Machine-learning estimates, not calculations

When the nearest-neighbour pair of Mg at a site normally held by Sn and substitutional F on the O site in rutile SnO2 is calculated with estimated HSE06 (remark: shallow levels aren't counted), the 0/-1 level, VBM-referenced is 0.9 eV.
When a complex of the Zr_La substitutional defect and a single K atom replacing La at nearest-neighbour separation in hexagonal La2O3 is calculated with estimated HSE06 (remark: shallow levels aren't counted), the transition level above valence band (-2/-3) is 5.04 eV.